Rough figures, taken from calculations and perturbed at random

With approximate HSE06 hybrid DFT, we obtain for the (N$_\text{O}$–As$_\text{Ge}$) defect complex in rutile GeO$_{2}$ (space group P4$_{2}$/mnm, no. 136) a complex binding energy (isolated defects minus complex) for (As$_\text{Ge}$-N$_\text{O}$)$^{0}$ from As$_\text{Ge}^{+1}$ + N$_\text{O}^{-1}$ of 1.57 eV.

With approximate HSE06 hybrid DFT, we obtain for the (Mg$_\text{Al}$–C$_\text{O}$) defect complex in α-Al$_{2}$O$_{3}$ a complex binding energy (isolated defects minus complex) for (C$_\text{O}$-Mg$_\text{Al}$)$^{+2}$ from C$_\text{O}^{+3}$ + Mg$_\text{Al}^{-1}$ of 1.63 eV.